ML estimates for known or invented materials.

Calculations on Y$_2$ZnO$_4$ (I4cm) with ML-r²SCAN shifted to the HSE06 gap yield an index of refraction at 589 nm of 1.95. Calculations on Ba$_6$Co$_7$F$_{26}$ (Cm) with ML-r²SCAN+U shifted to the HSE06 gap yield an index of refraction at 589 nm of 1.57. Calculations on CsNaPdTe$_2$ (Imm2) with ML-r²SCAN+rVV10 shifted to the HSE06 gap yield an index of refraction at 589 nm of 3.44. With ML-r²SCAN shifted to the HSE06 gap, we obtain for Pb$_2$GeTaO$_6$ (C2/m) an index of refraction at 589 nm of 2.66. Calculations on C$_{20}$H$_{28}$N$_6$O$_6$ (P-1) with ML-r²SCAN+rVV10 shifted to the HSE06 gap yield an index of refraction at 589 nm of 1.77. With ML-r²SCAN+U shifted to the HSE06 gap, we obtain for Sc3FeO6 (P-1) an index of refraction at 589 nm of 2.11. Calculations on AlOBr (Pca2$_1$) with ML-r²SCAN+rVV10 shifted to the HSE06 gap yield an index of refraction at 589 nm of 1.75. Calculations on Ac2NiO4 (I4/mmm) with ML-r²SCAN+U shifted to the HSE06 gap yield an index of refraction at 589 nm of 2.16. With ML-r²SCAN+rVV10 shifted to the HSE06 gap, we obtain for Cu$_2$CdGeS$_2$Se$_2$ (C2) an index of refraction at 589 nm of 3.17. With ML-r²SCAN shifted to the HSE06 gap, we obtain for GaPF$_6$ (R-3) an index of refraction at 589 nm of 1.54. With ML-r²SCAN shifted to the HSE06 gap + spin-orbit coupling, we obtain for Ra2Bi2O2S3 (C2/m) an index of refraction at 589 nm of 3.38. With ML-r²SCAN shifted to the HSE06 gap + spin-orbit coupling, we obtain for LaAlF6 (R-3m) an index of refraction at 589 nm of 1.52. With ML-r²SCAN shifted to the HSE06 gap, we obtain for Sr$_3$MoO$_6$ (P2$_1$/c) an index of refraction at 589 nm of 2.16. Calculations on Ba2Y2O2Te3 (C2/m) with ML-r²SCAN+rVV10 shifted to the HSE06 gap yield an index of refraction at 589 nm of 2.64. Calculations on RbCuHfS$_3$ (Cmcm) with ML-r²SCAN+rVV10 shifted to the HSE06 gap yield an index of refraction at 589 nm of 2.78. With ML-r²SCAN shifted to the HSE06 gap, we obtain for CaPd(SeO$_3$)$_2$ (C2/c) an index of refraction at 589 nm of 2.00.